formula & symmetry & functional & ρ × λ (best axis) [×10⁻¹⁶ Ω m²] \\
\hline
Mn4PdN & C2/c & ML-r²SCAN & 21.5 \\